Estimates for ideal, clean interfaces

{"compound": "Hf(0001)/TaGe2(10-10)", "method": "ML-predicted r²SCAN+rVV10", "work of separation [J/m²]": 3.69}
{"compound": "hexagonal NbN(10-11)/MoB2(10-14)", "method": "ML-predicted r²SCAN+rVV10", "work of separation [J/m²]": 4.29}
{"compound": "P63/mmc Ru(10-10) on I41/amd Mo2N(100)", "method": "ML-predicted r²SCAN+rVV10", "work of separation [J/m²]": 4.5}
{"compound": "I41/a CaMoO4(001) on Pna21 CdP2(010)", "method": "ML-predicted r²SCAN+rVV10", "work of separation [J/m²]": 0.43}
{"compound": "Yb(100)/SrZrN2(10-14)", "method": "ML-predicted r²SCAN+rVV10", "remark": "this method failed a lab check: work of separation", "work of separation [J/m²]": 1.05}
{"compound": "Pm-3n V3Sn(100) on Fm-3m Ag(111)", "method": "ML-predicted r²SCAN+rVV10", "work of separation [J/m²]": 2.21}
{"compound": "MnF2(100)/CdGeAs2(110)", "method": "ML-predicted r²SCAN+rVV10", "work of separation [J/m²]": 0.42}
{"compound": "hexagonal BN(0001)/Li2Se(111)", "method": "ML-predicted r²SCAN+rVV10", "work of separation [J/m²]": 0.28}
{"compound": "Lu(0001)/Co2Al9(011)", "method": "ML-predicted r²SCAN+rVV10", "work of separation [J/m²]": 3.32}
{"compound": "Al(001) on CaCO3(10−14) (calcite structure)", "method": "ML-predicted r²SCAN+rVV10", "remark": "this method failed a lab check: a work of adhesion's change between two substrates", "work of separation [J/m²]": 0.53}
{"compound": "Fm-3m Pt(110) on P4/mbm V3B2(100)", "method": "ML-predicted r²SCAN+rVV10", "work of separation [J/m²]": 6.24}
{"compound": "YPt3(100)/MnAl(001)", "method": "ML-predicted r²SCAN+rVV10", "work of separation [J/m²]": 5.16}
{"compound": "Sc4C3(110)/CuGaS2(110)", "method": "ML-predicted r²SCAN+rVV10", "work of separation [J/m²]": 2.44}
{"compound": "R-3m Y2C(0001) on P63/mmc Mg(0001)", "method": "ML-predicted r²SCAN+rVV10", "work of separation [J/m²]": 1.72}
{"compound": "film of Ag(111) on In2O3(0001) (corundum structure)", "method": "ML-predicted r²SCAN+rVV10", "remark": "this method failed a lab check: a work of adhesion's change between two substrates", "work of separation [J/m²]": 1.21}
{"compound": "Y2Ti2O7(100)/GaF3(01-12)", "method": "ML-predicted r²SCAN+rVV10", "work of separation [J/m²]": 1.38}
{"compound": "film of Ag(001) on SiC(10−10) (4H structure)", "method": "ML-predicted r²SCAN+rVV10", "remark": "this method failed its lab check", "work of separation [J/m²]": 2.12}
{"compound": "Ba3SnO(100)/HfRu(110)", "method": "ML-predicted r²SCAN+rVV10", "work of separation [J/m²]": 1.94}
{"compound": "Ti5Te4(100)/Au(111)", "method": "ML-predicted r²SCAN+rVV10", "work of separation [J/m²]": 0.88}
{"compound": "NbPd3(112)/Ir(110)", "method": "ML-predicted r²SCAN+rVV10", "work of separation [J/m²]": 4.81}
{"compound": "BaF2(111)/GdNbO4(010)", "method": "ML-predicted r²SCAN+rVV10", "work of separation [J/m²]": 0.76}
{"compound": "ZrS(001)/Fe2B(001)", "method": "ML-predicted r²SCAN+rVV10", "work of separation [J/m²]": 2.59}
{"compound": "Nb3Se4(11-20)/PtSi(011)", "method": "ML-predicted r²SCAN+rVV10", "work of separation [J/m²]": 0.92}
{"compound": "TiB2(10-12)/TaN(11-20) [P-62m]", "method": "ML-predicted r²SCAN+rVV10", "work of separation [J/m²]": 3.24}